Surrogate-model predictions for known or invented materials

Compound & Space group & System & Functional & Remark & Result \\
\hline
GaZn$_2$Co$_2$ & P-3m1, No. 164 & - & ML-r²SCAN & - & bulk elastic modulus 126 GPa \\
CoO3Be4 & Im-3m & - & ML-r²SCAN & - & electrical resistivity at 300 K 18.3 uOhm cm \\
P4$_2$/nmc hafnium oxide (001)/P2$_1$/c hafnium oxide (10-1) heterointerface & - & - & ML-r2SCAN+rVV10 with HSE06 band edges & - & valence band offset (film relative to the substrate) -0.81 eV \\
BeCN$_2$ & Pmma, No. 51 & - & ML-r²SCAN & - & static dielectric constant κ 8.5 \\
Al$_{15}$Mg$_2$Sr$_2$(01-12) surface & R-3m, No. 166 & - & ML-r2SCAN+rVV10 & - & E$_{surf}$ 0.90 J m⁻² \\
In$_x$Ga$_{1-x}$P (x = 0.5625)/aluminum antimonide heterostructure grown on InP(001) & - & - & ML-HSE06 + SOC & this method failed a lab check & conduction band offset (AlSb relative to In$_{0.5625}$Ga$_{0.4375}$P) 0.43 eV \\
Pnma calcium titanate (100)/P-3m1 samarium oxysulfide (01-11) & - & - & ML-r2SCAN+rVV10 & this method failed a lab check & work per unit area to separate the interface into two free surfaces 1.10 J m⁻² \\
strontium hafnate/LaAl$_x$Sc$_{1-x}$O$_3$ (x = 0.5) heterostructure grown on NdScO$_3$(001) & - & - & an ML model of a dielectric-dependent hybrid + SOC & this method failed a lab check & conduction band offset (LaAl$_{0.5}$Sc$_{0.5}$O$_3$ relative to SrHfO$_3$) 0.36 eV \\
scheelite-type terbium orthotantalate & - & O interstitial & ML-r2SCAN with HSE06 band edges & further charges may be stable; 4f levels left out & charge-state transition level (+/0) referenced to the VBM 0.95 eV \\
NiHf5N4 & C2/m & (100) surface & ML-r²SCAN & - & E$_{surf}$ 1.80 J m⁻² \\
Au$_3$ZnCa$_2$O$_6$ & P-1, No. 2 & - & ML-r²SCAN & - & hole effective mass 1.77 m_0 \\
ReNb$_3$SnSc & R3m, No. 160 & - & ML-r²SCAN & - & E$_{form}$ -0.21 eV atom⁻¹ \\